## ordered Hf0.2Ti0.8N (space group R-3m)
ML-r2SCAN results
remark: without LO-TO splitting
highest phonon wavenumber at q = 0 (without LO–TO splitting): 614 cm-1

## Mg4VCSe6 (space group P6_3mc)
ML-r2SCAN results
remark: without LO-TO splitting
highest phonon wavenumber at q = 0 (without LO–TO splitting): 827 cm-1

## Cs2NaAlAs2 (space group Ibam)
ML-r2SCAN+rVV10 results
remark: without LO-TO splitting
highest phonon wavenumber at q = 0 (without LO–TO splitting): 309 cm-1

## YBi(PO4)2 (space group I-4m2)
ML-r2SCAN results
remark: without LO-TO splitting
highest phonon wavenumber at q = 0 (without LO–TO splitting): 1063 cm-1

## RhAl4Ge (space group I41/amd)
ML-r2SCAN results
remark: without LO-TO splitting
highest phonon wavenumber at q = 0 (without LO–TO splitting): 352 cm-1

## Rb2Pt(OH)6 (space group R-3)
ML-r2SCANh results
remark: without LO-TO splitting
highest phonon wavenumber at q = 0 (without LO–TO splitting): 3605 cm-1

## bismuth magnesium oxide (Bi6Mg16O25) (space group C2/m)
ML-r2SCAN+U results
remark: without LO-TO splitting
highest phonon wavenumber at q = 0 (without LO–TO splitting): 711 cm-1

## lanthanum tin carbide (LaSn6C8) (space group Imm2)
ML-r2SCAN results
remark: without LO-TO splitting
highest phonon wavenumber at q = 0 (without LO–TO splitting): 1567 cm-1

## CuInO(AsO4) (space group P2_1/c)
ML-r2SCAN+U results
remark: without LO-TO splitting
highest phonon wavenumber at q = 0 (without LO–TO splitting): 880 cm-1

## strontium beryllium phosphide (SrBe2P2) (space group I4/mmm)
ML-r2SCAN results
remark: without LO-TO splitting
highest phonon wavenumber at q = 0 (without LO–TO splitting): 574 cm-1

## cobalt silver tin germanide (CoAgSn5Ge5) (space group P-6c2)
ML-r2SCAN results
remark: without LO-TO splitting
highest phonon wavenumber at q = 0 (without LO–TO splitting): 239 cm-1

## AgCd2GaSe4 (space group P21/m)
ML-r2SCAN+rVV10 results
remark: without LO-TO splitting
highest phonon wavenumber at q = 0 (without LO–TO splitting): 262 cm-1

## Mg2Mo2MnO8 (space group C2/c)
ML-r2SCAN+U results
remark: without LO-TO splitting
highest phonon wavenumber at q = 0 (without LO–TO splitting): 806 cm-1

## ordered K1.5Na0.5CeO3 (space group C2/m)
ML-r2SCAN results
remark: without LO-TO splitting
highest phonon wavenumber at q = 0 (without LO–TO splitting): 518 cm-1

## thorite (thorium silicate)
ML-HSE06 results
remark: without LO-TO splitting
highest phonon wavenumber at q = 0 (without LO–TO splitting): 965 cm-1

## Nd3Si2O8Br (space group Pnma)
ML-r2SCAN results
remark: without LO-TO splitting
highest phonon wavenumber at q = 0 (without LO–TO splitting): 1036 cm-1